Li6MgAl2 (space group R-3m) by ML-DFT-r2SCAN -> plasma energy ħω_p 5.0 eV